Output of a DFT surrogate for possibly hypothetical materials.

According to ML-DFT (r2SCAN), monoclinic Sc$_{14}$Tc$_{3}$Sb$_{7}$Mo$_{7}$C$_{9}$ (space group Cm) has a ħω_p of 1.60 eV.
At the ML-DFT (r2SCAN) level, Y8Pd2Al (space group C2/m) shows an E$_{form}$ of -0.38 eV/atom.